Surrogate-model predictions for real and hypothetical materials:

According to ML-r²SCAN, the (10-14) face of hexagonal LaNiP in P63/mmc, #194 has a r²SCAN adsorption energy of O of -2.21 eV.
At the ML-RPBE level, the (001) face of tetragonal HfTaNb in P4/nmm, #129 shows an adsorption energy of atomic nitrogen at the GGA-RPBE level of -3.00 eV.
At the ML-r²SCAN level, the (001) face of orthorhombic Ag2HfO3 in P212121, #19 shows a r²SCAN adsorption energy of H of -0.45 eV.
At the ML-r²SCAN level, the (110) face of cubic Sn6SiO8 in F-43m, #216 shows a r²SCAN adsorption energy of O of 1.34 eV.